Surrogate-model predictions

hafnon (HfSiO4), Ba on Hf's site next to Lu on Si's site by surrogate HSE06 => binding energy in the neutral charge state 0.8 eV
2H-MoS2 (P63/mmc), C on S's site next to Mg on Mo's site by surrogate HSE06 => pair binding energy for a Fermi level at the conduction band's bottom -0.58 eV